{"compound": "a-Be0.6Ti0.4O1.4 gate dielectric on GaN", "method": "ML-r2SCAN with hybrid band edges", "remark": "a learned potential made the glass; this method failed a lab check", "electron injection barrier [eV]": 1.0}
{"compound": "a-TaO1.29Ga0.14 gate dielectric on 4H-SiC", "method": "ML-r2SCAN with hybrid band edges", "remark": "a learned potential made the glass; this method failed a lab check", "electron injection barrier [eV]": 0.1}
{"compound": "a-Ho0.9Hf0.1O1.55 gate dielectric on GaN", "method": "ML-r2SCAN with hybrid band edges", "remark": "a learned potential made the glass; this method failed a lab check; 4f levels left out", "electron injection barrier [eV]": 1.4}
{"compound": "a-Y0.7Bi0.3O1.09N0.27 gate dielectric on monolayer MoS2", "method": "ML-r2SCAN with hybrid band edges", "remark": "a learned potential made the glass; this method failed a lab check", "electron injection barrier [eV]": 2.2}
{"compound": "amorphous La1O1.09N0.27 on SiGe", "method": "ML-r2SCAN with hybrid band edges", "remark": "a learned potential made the glass; this method failed a lab check", "electron injection barrier [eV]": 1.3}
{"compound": "a-Si0.6B0.4O1.1N0.47 gate dielectric on 4H-SiC", "method": "ML-r2SCAN with hybrid band edges", "remark": "a learned potential made the glass; this method failed a lab check", "electron injection barrier [eV]": 3.1}
{"compound": "amorphous N0.7Ti0.3O2.35 on 4H-SiC", "method": "ML-r2SCAN with hybrid band edges", "remark": "a learned potential made the glass; this method failed a lab check", "electron injection barrier [eV]": 1.0}
{"compound": "amorphous Tm2Sr2O5 on 4H-SiC", "method": "ML-r2SCAN with hybrid band edges", "remark": "a learned potential made the glass; this method failed a lab check; 4f levels left out", "electron injection barrier [eV]": -0.3}
{"compound": "a-Al0.6Sc0.4O1.5 gate dielectric on SiGe", "method": "ML-r2SCAN with hybrid band edges", "remark": "a learned potential made the glass; this method failed a lab check", "electron injection barrier [eV]": 2.2}
{"compound": "a-In0.7Ba0.3O0.98N0.25 gate dielectric on GaN", "method": "ML-r2SCAN with hybrid band edges", "remark": "a learned potential made the glass; this method failed a lab check", "electron injection barrier [eV]": -0.8}
{"compound": "a-Sc0.9In0.1O1.5 gate dielectric on GaN", "method": "ML-r2SCAN with hybrid band edges", "remark": "a learned potential made the glass; this method failed a lab check", "electron injection barrier [eV]": 1.2}
{"compound": "a-ErPrO3 gate dielectric on Si", "method": "ML-r2SCAN with hybrid band edges", "remark": "a learned potential made the glass; this method failed a lab check; 4f levels left out", "electron injection barrier [eV]": 1.6}
{"compound": "a-B0.7In0.3O1.5 gate dielectric on InP", "method": "ML-r2SCAN with hybrid band edges", "remark": "a learned potential made the glass; this method failed a lab check", "electron injection barrier [eV]": 1.8}
{"compound": "amorphous Al0.5Ge0.5O1.27N0.32 on 3C-SiC", "method": "ML-r2SCAN with hybrid band edges", "remark": "a learned potential made the glass; this method failed a lab check", "electron injection barrier [eV]": 1.2}
{"compound": "a-Sc0.8Si0.2O0.97N0.42 gate dielectric on GaN", "method": "ML-r2SCAN with hybrid band edges", "remark": "a learned potential made the glass; this method failed a lab check", "electron injection barrier [eV]": 1.6}
{"compound": "a-P0.8Sc0.2O2.3 gate dielectric on 4H-SiC", "method": "ML-r2SCAN with hybrid band edges", "remark": "a learned potential made the glass; this method failed a lab check", "electron injection barrier [eV]": 4.2}
{"compound": "a-Ti0.7Zr0.3O2 gate dielectric on 4H-SiC", "method": "ML-r2SCAN with hybrid band edges", "remark": "a learned potential made the glass; this method failed a lab check", "electron injection barrier [eV]": -0.3}
{"compound": "amorphous BaO on 3C-SiC", "method": "ML-r2SCAN with hybrid band edges", "remark": "a learned potential made the glass; this method failed a lab check", "electron injection barrier [eV]": 1.4}
{"compound": "a-Al0.5Si0.5Se0.39N0.91 gate dielectric on 4H-SiC", "method": "ML-r2SCAN with hybrid band edges", "remark": "a learned potential made the glass; this method failed a lab check", "electron injection barrier [eV]": 1.0}
{"compound": "amorphous Ti0.8Hf0.2O2 on Ge", "method": "ML-r2SCAN with hybrid band edges", "remark": "a learned potential made the glass; this method failed a lab check", "electron injection barrier [eV]": 1.3}
{"compound": "amorphous Zr0.9Dy0.1O1.95 on Si", "method": "ML-r2SCAN with hybrid band edges", "remark": "a learned potential made the glass; this method failed a lab check; 4f levels left out", "electron injection barrier [eV]": 1.2}
{"compound": "amorphous Ga0.8Lu0.2O1.5 on GaN", "method": "ML-r2SCAN with hybrid band edges", "remark": "a learned potential made the glass; this method failed a lab check", "electron injection barrier [eV]": 0.6}
{"compound": "amorphous Dy0.7Zr0.3O1.41N0.16 on Si3Ge", "method": "ML-r2SCAN with hybrid band edges", "remark": "a learned potential made the glass; this method failed a lab check; 4f levels left out", "electron injection barrier [eV]": 1.7}
{"compound": "a-Al0.9Zr0.1O1.55 gate dielectric on monolayer MoS2", "method": "ML-r2SCAN with hybrid band edges", "remark": "a learned potential made the glass; this method failed a lab check", "electron injection barrier [eV]": 2.3}
{"compound": "a-Hf0.8Be0.2O1.8 gate dielectric on GaN", "method": "ML-r2SCAN with hybrid band edges", "remark": "a learned potential made the glass; this method failed a lab check", "electron injection barrier [eV]": 2.0}
{"compound": "a-Al0.8Mg0.2O1.2N0.13 gate dielectric on GaN", "method": "ML-r2SCAN with hybrid band edges", "remark": "a learned potential made the glass; this method failed a lab check", "electron injection barrier [eV]": 2.1}
{"compound": "a-Ga0.8Ti0.2O1.6 gate dielectric on GaN", "method": "ML-r2SCAN with hybrid band edges", "remark": "a learned potential made the glass; this method failed a lab check", "electron injection barrier [eV]": 0.9}
{"compound": "amorphous Si0.8Sc0.2O1.38N0.35 on Si3Ge", "method": "ML-r2SCAN with hybrid band edges", "remark": "a learned potential made the glass; this method failed a lab check", "electron injection barrier [eV]": 2.6}
{"compound": "a-Zr0.5B0.5O0.7N0.7 gate dielectric on Si", "method": "ML-r2SCAN with hybrid band edges", "remark": "a learned potential made the glass; this method failed a lab check", "electron injection barrier [eV]": 1.0}
{"compound": "a-ScO1.29P0.14 gate dielectric on GaN", "method": "ML-r2SCAN with hybrid band edges", "remark": "a learned potential made the glass; this method failed a lab check", "electron injection barrier [eV]": 1.7}
{"compound": "a-C0.7Ti0.3O2 gate dielectric on Ge", "method": "ML-r2SCAN with hybrid band edges, after melting in r2SCAN", "remark": "this method failed a lab check", "electron injection barrier [eV]": 1.8}
{"compound": "a-Ti0.8Al0.2S1.9 gate dielectric on InP", "method": "ML-r2SCAN with hybrid band edges", "remark": "a learned potential made the glass; this method failed a lab check", "electron injection barrier [eV]": 1.2}